Surrogate-model predictions

ML-predicted r²SCAN+rVV10 gives orthorhombic AlGaN2(100) [wurtzite (11-20)] covered by cubic Cu3Au(100) (remark: this method failed a lab check: work of separation) a work of separation of 2.06 J/m². ML-predicted r²SCAN+rVV10 gives pyrochlore La2Sn2O7(100) covered by rock-salt NaH(100) a work of separation of 1.36 J/m². ML-predicted r²SCAN+rVV10 predicts that orthorhombic Sb2S3(100) covered by rhombohedral KLaO2(10-14) has a work of separation of 0.4 J/m². ML-predicted r²SCAN+rVV10 predicts that orthorhombic Ca3GeO(121) covered by bcc Ta(110) (remark: this method failed a lab check: work of separation) has a work of separation of 1.19 J/m². ML-predicted r²SCAN+rVV10 predicts that hexagonal Be(0001) covered by hexagonal NbN(10-10) has a work of separation of 2.2 J/m². ML-predicted r²SCAN+rVV10 gives the Cu3Au(111)/B-terminated ScB2(0001) interface (remark: this method has passed no lab check, and failed one on pairs that react) a work of separation of 3.83 J/m². ML-predicted r²SCAN+rVV10 gives monoclinic Pb2O3(10-1) covered by bcc Mo(110) (remark: this method failed a lab check: work of separation) a work of separation of 4.02 J/m². ML-predicted r²SCAN+rVV10 predicts that P63/mmc Ti(0001) on Cmc21 K2Se3(100) (remark: this method failed a lab check: work of separation) has a work of separation of 3.19 J/m². ML-predicted r²SCAN+rVV10 predicts that Ti(0001) on Si-ended Mo5Si3(110) (W5Si3 structure) (remark: this method has passed no lab check, and failed one on pairs that react) has a work of separation of 4.65 J/m². ML-predicted r²SCAN+rVV10 gives hexagonal GaN(11-20) covered by bcc Na(110) (remark: this method failed a lab check: work of separation) a work of separation of 0.92 J/m². ML-predicted r²SCAN+rVV10 predicts that the Sb(0001)/YSi(111) interface (remark: this method has passed no lab check, and failed one on pairs that react) has a work of separation of 0.86 J/m². ML-predicted r²SCAN+rVV10 predicts that trigonal CaCd2As2(10-11) covered by hexagonal PtSn(10-11) (remark: this method failed a lab check: work of separation) has a work of separation of 1.47 J/m². ML-predicted r²SCAN+rVV10 predicts that cubic Ca3BiN(110) covered by cubic Co2MnSi(110) (remark: this method failed a lab check: work of separation) has a work of separation of 1.24 J/m². ML-predicted r²SCAN+rVV10 gives rhombohedral ZnSnF6(11-20) covered by TiO2(100) [P42/mnm] a work of separation of 1.1 J/m². ML-predicted r²SCAN+rVV10 predicts that orthorhombic CaZrO3(001) covered by fcc Pd(110) (remark: this method failed a lab check: work of separation) has a work of separation of 1.56 J/m². ML-predicted r²SCAN+rVV10 gives tetragonal AgInS2(101) covered by L10 MnPt(001) (remark: this method failed a lab check: work of separation) a work of separation of 2.18 J/m². ML-predicted r²SCAN+rVV10 gives cubic Cs2TeBr6(111) covered by trigonal ZrTe2(0001) (remark: this method failed a lab check: work of separation) a work of separation of 0.24 J/m². ML-predicted r²SCAN+rVV10 predicts that P-3m1 TiTe2(0001) on I4/mcm CuAl2(110) has a work of separation of 0.68 J/m². ML-predicted r²SCAN+rVV10 gives hexagonal NbN(10-11) covered by orthorhombic BiTi8O7(010) a work of separation of 2.96 J/m². ML-predicted r²SCAN+rVV10 predicts that orthorhombic K2Se3(110) covered by tetragonal Ta2Si(101) (remark: this method failed a lab check: work of separation) has a work of separation of 2.32 J/m². ML-predicted r²SCAN+rVV10 predicts that the Al(111)/NiGe(111) interface (remark: this method has passed no lab check, and failed one on pairs that react) has a work of separation of 2.08 J/m². ML-predicted r²SCAN+rVV10 predicts that Im-3m W(100) on P63/mcm Hf5Ge3(10-10) has a work of separation of 5.3 J/m². ML-predicted r²SCAN+rVV10 predicts that Im-3m W(100) on Fm-3m SrTe(100) (remark: this method failed a lab check: work of separation) has a work of separation of 1.37 J/m². ML-predicted r²SCAN+rVV10 predicts that cubic SrTl(110) covered by CrB-type TaB(010) has a work of separation of 2.58 J/m². ML-predicted r²SCAN+rVV10 predicts that P63/mmc Ta3AlC2(0001) on Fd-3m ZrW2(110) has a work of separation of 4.92 J/m². ML-predicted r²SCAN+rVV10 predicts that Fm-3m ThO2(111) on C2/c LaNbO4(22-1) has a work of separation of 1.74 J/m². ML-predicted r²SCAN+rVV10 predicts that Pnma Ir2Si(001) on Pna21 ZnSiN2(100) (remark: this method failed a lab check: work of separation) has a work of separation of 2.29 J/m². ML-predicted r²SCAN+rVV10 gives rhombohedral Bi2GeTe4(0001) covered by cubic GeTe(111) a work of separation of 0.44 J/m². ML-predicted r²SCAN+rVV10 predicts that rhombohedral CuGaO2(01-12) covered by cubic InP(100) has a work of separation of 0.81 J/m². ML-predicted r²SCAN+rVV10 predicts that I4/mmm In(101) on I4/mcm Ir3Si(110) has a work of separation of 3.55 J/m². ML-predicted r²SCAN+rVV10 gives A15 Nb3Au(110) covered by hexagonal Co(10-11) a work of separation of 4.75 J/m². ML-predicted r²SCAN+rVV10 gives trigonal NiTe2(0001) covered by antifluorite Ir2P(110) a work of separation of 1.7 J/m².